These calculated values have been blurred a little, so none is exact

Q: What does approximate r2SCAN give for Ta-site Si with an adjacent Ta vacancy in bcc Ta?
A: The hopping barrier for long-range diffusion (in all three dimensions) is 0.73 eV.

Q: What does approximate HSE06 give for mobile interstitial In in charge state +1 in Ge (space group Fd-3m) (diamond-cubic)?
A: The diffusion barrier (in all three dimensions) is 1.59 eV.

Q: What does approximate HSE06 give for C migration by the interstitial mechanism in LiTaO3 (space group R3c) (rhombohedral, charge -2) (remark: The lowest form's or the saddle's largest moves, in the smaller cell and then in HSE06, add up to over 0.8 Å, so HSE06's value is less sure)?
A: The kinetic barrier to long-range diffusion (in all three dimensions) is 1.28 eV.

Q: What does approximate HSE06 give for migration of interstitial arsenic in SrTiO3 (space group I4/mcm) (tetragonal, charge +5)?
A: The hopping barrier for long-range diffusion (in all three dimensions) is 1.76 eV.